Right, the ML-estimated volume per atom of Yb$_{5}$Re$_{2}$O$_{12}$ is 12.5 Å^3.